CaMg7Ni5 (Imm2) was studied in ML-r2SCAN, where its plasmonic figure of merit −ε′/ε″ at 633 nm equals 0.39.
Within ML-r2SCAN, Mg2SnOs3Pd5Ru (Pm) is found to have a plasmonic figure of merit −ε′/ε″ at 633 nm of 0.24.
Sr₃Au₄In₂ (C2/m, No. 12) was studied in ML-r2SCAN, where its plasmonic figure of merit −ε′/ε″ at 633 nm equals 0.38.
Within ML-r2SCAN, SrScAu₄In₂ (R3̄m, No. 166) is found to have a plasmonic figure of merit −ε′/ε″ at 633 nm of 0.95.
Within ML-r2SCAN, Ba2PrIn2Au9 (P42/nmc) is found to have a plasmonic figure of merit −ε′/ε″ at 633 nm of 0.56.
ScPd₂Zn₃ (C2/c, No. 15) was studied in ML-r2SCAN, where its plasmonic figure of merit −ε′/ε″ at 633 nm equals 0.31.
Within ML-r2SCAN, Ti13Fe2 (P-1) is found to have a plasmonic figure of merit −ε′/ε″ at 633 nm of 0.01.
Within ML-r2SCAN, BaPdIrGe₂ (I4mm, No. 107) is found to have a plasmonic figure of merit −ε′/ε″ at 633 nm of 0.32.